A fitted model's guesses (not calculations):

| crystal | space group | case | functional | remark | result |
|---|---|---|---|---|---|
| ML α-In2Se3 (tetrahedral In down)/Al(110) interface | - | - | ML-r²SCAN+rVV10 | - | energy per unit area to separate the interface into unrelaxed slabs 0.7 J/m^2 |
| V5CrSi2 | P-4m2 | (114) surface | ML-DFT-r2SCAN | - | work function φ 4.1 eV |
| SrBi6P4O20 | #2 | - | ML-GW (G0W0 from r²SCAN) | - | estimated Eg 5.6 eV |
| BaPtSeO6 | P63mc | - | ML-DFT-r2SCAN | - | lattice contribution to the thermal conductivity at 300 K (directional average, single isotope per element, r2SCAN + BTE) 9 W/mK |
| AsCrSnO6 | P42nm | - | ML-r²SCAN+U and HSE06 | - | low-frequency dielectric constant 12 |
| amorphous tin bismuth germanium oxide (Bi/(Sn+Bi+Ge) = 0.2, Ge/(Sn+Bi+Ge) = 0.07) | - | - | ML-r²SCAN+rVV10 | a learned potential made the glass | formation energy -1.7 eV per atom |
| Ni2MoO6 | #1 | - | ML-r²SCAN+U | - | formation energy -1.4 eV per atom |
| CrSi23O48 | #1 | - | ML-DFT-r2SCAN | - | high-frequency dielectric constant ε∞ (r2SCAN) 2.4 |
| Immm Na2PtO2(001)/I41/amd Mo2N(001) | - | - | ML-r²SCAN+rVV10 | this method failed a lab check | W_sep 1.5 J/m^2 |
| CuAl3P2S2 | #115 | - | ML-DFT-HSE06 | - | low-frequency dielectric constant 8 |
| Mg6ZnO7 | #148 | - | ML-DFT-HSE06 | - | low-frequency dielectric constant 11 |
| amorphous Al16Ga3Se68Te13 | - | - | an ML model of a learned potential | - | density 4.3 g/cc |
| PrBS3 | #33 | - | ML-r²SCAN+rVV10 | - | shear modulus of elasticity 26 GPa |
| Mg2HfO4 | #58 | - | ML-DFT-r2SCAN | - | high-frequency dielectric constant ε∞ (r2SCAN) 3.5 |
| a-Ge–Sb–Se (6 at.% Ge, 22 at.% Sb and 72 at.% Se) | - | - | ML-r²SCAN+D3 | a learned potential made the glass | formation energy -0.1 eV per atom |
| Ra3SrSi2O8 | C2/c | - | ML-DFT-r2SCAN | - | high-frequency dielectric constant ε∞ (r2SCAN) 3.3 |